As(Nb3)2 (P2_1/c, no. 14) by ML-r²SCAN+rVV10 → Debye temperature of the mean phonon frequency 328 K